{"compound": "In5As3Se3", "space_group": "Cm", "method": "ML-DD-r²SCANH with spin-orbit coupling", "excess of the least direct gap over the band gap by DD-r2SCANH [eV]": 0.000}
{"compound": "GaAuSb4", "space_group": "P2/m", "method": "ML-r2SCAN", "elastic constant (C13) [GPa]": 38}